These calculated values have been blurred a little, so none is exact

Formula; Space group; Case; Theory; Remark; Result
A-La2O3; -; Sr on the La sublattice next to the La vacancy; approximate HSE06; "the host may rearrange around Sr_La–v_La(0); the host may rearrange around Sr_La–v_La(-2)"; energy of the 0/-2 transition above the valence band top 1.36 eV
SiGe, ordered as zinc blende (the real alloy is random); -; P on Si's site next to P on Si's site; approximate HSE06; "P_Si–P_Si(0) can rearrange into a lower defect; P_Si–P_Si can rearrange into a lower defect; at or just beyond a band edge in HSE06"; +1/0 level relative to the VBM 1.26 eV
monoclinic HfO2; P21/c; nearest-neighbour configuration of Si at a site normally held by Hf and Nb on the Hf sublattice; approximate HSE06; -; pair binding energy (Nb_Hf(-1) + Si_Hf(-1) → Nb_Hf–Si_Hf(-2)) 0.2 eV
β-Si3N4; -; complex of substitutional Hf on the Si sublattice and a V_Si vacancy; approximate HSE06; "Hf_Si–v_Si(-4) may not be converged; Hf_Si–v_Si can rearrange into a lower defect; some electrons of Hf_Si(-2) may be the host's own; v_Si(-4) may not be converged; v_Si can rearrange into a lower defect"; binding energy with the Fermi level at the conduction band's bottom 0.3 eV